Estimates, from a fitted model

Columns: ML-estimated band-gap energy [eV]; ML-estimated Debye temperature [kelvins]; ML-estimated heat of formation [eV per atom]
Ga0.1B0.9Sb0.71P0.29, 1.45 506 -0.01
Pb2Re6S11, 1.17 221 -0.53
Mg0.06Ni0.94O, 3.83 609 -1.34
Cs3Sb0.7Bi1.3Cl9, 2.85 147 -1.60
AlGeAsS4, 2.47 252 -0.66
InAg0.9Li0.1W2O8, 3.15 307 -1.93
Cs2Ag2SnSe4, 2.11 140 -0.78
Cd0.9Be0.1Se, 1.95 191 -0.72